Neural-network predictions for materials that may not exist:

Q: What does ML-r²SCAN give for In5Si2 in P4/mmm?
A: The density of states at the Fermi level is 0.41 per eV per atom.

Q: What does ML-r2SCAN+rVV10 give for CoCuSrTe3 in P2_1/m?
A: The density of states at the Fermi level is 0.38 per eV per atom.

Task: estimate the ML-r²SCAN result for Ir12Sr2Se7 in P-6.
Answer: density of states at the Fermi level 0.43 per eV per atom

Task: estimate the ML-r²SCAN result for Au2Zn6Sc3Y in Cm.
Answer: density of states at the Fermi level 0.52 per eV per atom